Learned estimates of DFT results for real and hypothetical materials:

Task: estimate the ML-r2SCAN+rVV10 result for a-(Ta$_2$O$_5$)$_{0.5}$(Ga$_2$O$_3$)$_{0.29}$(In$_2$O$_3$)$_{0.21}$ (remark: a learned potential made the glass).
Answer: Young's modulus 96 GPa

Task: estimate the ML-r2SCAN meta-GGA result for Co$_{59}$Ni$_{21}$Ta$_{13}$B$_7$ metallic glass (at.%) (remark: a learned potential made the glass; the modulus is about 15% above a fully relaxed glass's).
Answer: Young's modulus 160 GPa

Task: estimate the ML-r2SCAN+rVV10 result for melt-quenched amorphous Sn₁₉.₁Al₈.₃Si₅.₂Hf₂.₁O₆₅.₃ (remark: a learned potential made the glass).
Answer: Young's modulus 126 GPa

Q: What does ML-r2SCAN+rVV10 give for a-In$_{15}$Ge$_{42}$Te$_{43}$ (at.%) (remark: a learned potential made the glass)?
A: The Young's modulus is 35.3 GPa.

Task: estimate the ML-r2SCAN meta-GGA result for Fe$_{68}$Cr$_{12}$Si$_5$B$_{15}$ metallic glass (at.%) (remark: a learned potential made the glass; the modulus is about 15% above a fully relaxed glass's).
Answer: Young's modulus 160 GPa

Q: What does ML-r2SCAN+rVV10 give for amorphous Ni67Nb22Te11 oxide (remark: a learned potential made the glass)?
A: The Young's modulus is 88 GPa.

Q: What does ML-r2SCAN+rVV10 give for a-Ag$_6$Ge$_{11}$Te$_{18}$Se$_{65}$ (at.%) (remark: a learned potential made the glass)?
A: The Young's modulus is 18.2 GPa.

Task: estimate the ML-r2SCAN meta-GGA result for Ta$_{83}$Ni$_5$B$_{12}$ metallic glass (at.%) (remark: a learned potential made the glass; the modulus is about 15% above a fully relaxed glass's).
Answer: Young's modulus 163 GPa

Q: What does ML-r2SCAN+rVV10 give for amorphous Cr84Ga16 oxynitride with 27% N (remark: a learned potential made the glass)?
A: The Young's modulus is 115 GPa.

Task: estimate the ML-r2SCAN+rVV10 result for melt-quenched amorphous Y₁₇.₅Si₁₃.₈Al₆O₆₂.₈ (remark: a learned potential made the glass).
Answer: Young's modulus 101 GPa

Task: estimate the ML-r2SCAN+rVV10 result for amorphous Hf76Zr15Si9 oxide (remark: a learned potential made the glass).
Answer: Young's modulus 142 GPa

Q: What does ML-r2SCAN+rVV10 give for a-(GeO$_2$)$_{0.675}$(Al$_2$O$_3$)$_{0.325}$ (remark: a learned potential made the glass)?
A: The Young's modulus is 99 GPa.